# Values estimated by a neural network for materials that may not exist (not simulated directly)

Q: What does ML-r2SCAN meta-GGA give for tetragonal Sr2Ag3GaCu4 in P-4m2, #115?
A: The fraction of incident sunlight absorbed by an opaque specimen is 25.9 %.

Task: estimate the ML-r2SCAN+U result for monoclinic Bi2MnScO6 in Cm, #8.
Answer: magnetization 0.041 T

Q: What does ML-HSE06 hybrid DFT give for triclinic GaSiF6 in P-1, #2?
A: The electronic polarizability volume is 6.01 Å³ per formula unit.

Task: estimate the ML-r2SCAN meta-GGA result for CeAu11Ga in C2/m.
Answer: unscreened free-carrier plasma energy ħω_p 3.99 eV

Task: estimate the ML-r2SCAN meta-GGA result for Heusler Fe2MnGe.
Answer: vibrational Helmholtz free energy at 50 K 37.2 meV per atom

Task: estimate the ML-r2SCAN meta-GGA result for tetragonal Mg2Pd9As in P4/mmm, #123.
Answer: ρλ 12.5 ×10⁻¹⁶ Ω m²

Task: estimate the ML-r2SCAN meta-GGA result for Y5BSe4 in I4/m.
Answer: interband ε_2 at 1.5 eV 4.80

Task: estimate the ML-r2SCAN+rVV10 shifted to the HSE06 gap result for monoclinic C2H3BF4LiP in P21/c, #14.
Answer: constringence 64

Q: What does ML-r2SCAN+rVV10 give for LiBaAs in Pnma (at 300 K)?
A: The ω at 90% κ_ph accumulation is 102 cm-1.

Q: What does ML-r2SCAN+rVV10 with HSE06 band edges give for LaSF (001) [P4/nmm] deposited on Sc2Se3 (001) [Fddd]?
A: The CBO (LaSF − Sc2Se3) is -0.53 eV.

Task: estimate the ML-r2SCAN+rVV10 result for Al2SbTe4 in P4/nnc.
Answer: second-order elastic constant C13 10 GPa

Q: What does ML-r2SCAN+rVV10 give for triclinic C28H16Cu2F8Na2O10 in P-1, #2?
A: The predicted dE_g/d ln V is 0.17 eV.